Output of a DFT surrogate for possibly hypothetical materials (not simulated directly).

With ML-r²SCAN + spin-orbit coupling, we obtain for PdSe (P42/mmc) a spin-splitting parameter α of the valence band of 0.0000 eV Å.